Machine-learning estimates for possibly hypothetical materials

formula, space group, case, method, remark, result
amorphous In61W33S6 oxide, -, -, ML-r2SCAN+rVV10, a learned potential made the glass, mass per unit volume 6.50 g/cm³
tetragonal AlRuTaSi2, "I4mm, no. 107", -, "ML-r2SCAN, quasi-harmonic to first order", -, r2SCAN-calculated average linear thermal expansivity at room temperature 7.3 ppm/K
"interface of SrGe0.25Sn0.75O3 with Ca0.5Pb0.5Hf0.25Ge0.75O3, (001) orientation, at the in-plane lattice constant of SrTiO3", -, -, an ML model of a dielectric-dependent hybrid + SOC, this method failed a lab check, valence band lineup (first layer measured from the second layer) -1.63 eV
monoclinic CaXe7I8F56(20-1) slab, "C2/m, no. 12", -, ML-r2SCAN+rVV10, -, surface energy γ 0.17 J/m2
monoclinic HfSc5N5(20-1) slab, "C2/m, no. 12", -, ML-r2SCAN, -, work function φ 2.40 eV
β-Al0.25Ga1.75O3/β-Ga2O3 on β-Al1.25In0.25Ga0.5O3(010), -, -, an ML model of a dielectric-dependent hybrid + SOC, this method failed a lab check, valence band lineup (first layer measured from the second layer) 0.03 eV
Pb4Zr3TiO12, Pm, -, ML-HSE06, -, ε_∞ 5.30
"interface of GaSb0.625As0.375 with Hg0.3125Zn0.6875S0.375Se0.625, (001) orientation, at the in-plane lattice constant of In0.375Al0.625As", -, -, ML-HSE06 + SOC, this method failed a lab check, valence band lineup (first layer measured from the second layer) 1.25 eV
monoclinic RbC3O4N5, "P2_1/c, no. 14", -, ML-r2SCAN, -, hole effective mass m_p* 13.6 mₑ
tetragonal MgSb2, "P4_12_12, no. 92", temperature: 300, ML-r2SCAN, -, "Tr(κ_L)/3 of the isotopically pure material at room temperature (BTE, r2SCAN functional) 4.1 W/(m K)"
monoclinic ordered Mg0.5Hg0.5Sb, "P2_1/c, no. 14", -, ML-r2SCAN, -, estimated VBM–CBM gap 0.35 eV
monoclinic V2Co2MgO8, "Pm, no. 6", -, ML-r2SCAN+U, -, hole effective mass m_p* 7.4 mₑ
GaN(10-10)–ZrPt3 interface, -, -, ML-r2SCAN with HSE06 band edges, this method failed a lab check, barrier height Φ_Bn 1.10 eV
hexagonal MoYB4, "P6/mmm, no. 191", -, ML-r2SCAN, -, formation energy per atom -0.58 eV per atom
rhombohedral AgAsP2, "R-3, no. 148", "neutral missing P atom (VP), μ_P at the P-rich limit", ML-r2SCAN, -, defect formation enthalpy ΔH_f 1.22 eV
monoclinic GaAuSe2, "Cc, no. 9", Ga antisite on the Se site (GaSe), ML-DD-RSH-CAM, further charges may be stable, E(+1/0) - E_VBM 0.88 eV
"amorphous Al–Si–Sc–O (21.3 at.% Al, 10.2 at.% Si, 6.5 at.% Sc and 62 at.% O)", -, -, ML-r2SCAN, a learned potential made the glass, energy of formation (E_form) -3.16 eV per atom
monolayer SnSe on Ag(100), -, -, ML-r2SCAN+rVV10, -, W_ad (unrelaxed) 0.89 J/m2
tetragonal ordered AgIn0.5Al0.5Te2, "I-4, no. 82", N replacing Te (NTe), ML-HSE06, further charges may be stable, E(0/-1) - E_VBM 0.03 eV
monoclinic Zn2K2TeO6, "C2/m, no. 12", -, ML-HSE06, -, estimated VBM–CBM gap 4.06 eV
triclinic Bi4Ga2SeS2O15, "P1, no. 1", -, ML-r2SCAN+rVV10, -, CBM effective mass 1.11 mₑ
MgSiS3, Pnma, -, ML-r2SCAN, -, formation energy per atom -1.04 eV per atom
tetragonal ordered TaAl0.25In0.75PdO6, "P4_2nm, no. 102", -, ML-r2SCAN, -, hole effective mass m_p* 3.5 mₑ
Mg(0001)/SnO2-terminated BaSnO3(001) interface, -, -, ML-r2SCAN+rVV10, this method failed a lab check, work of interfacial separation per unit area 2.20 J/m2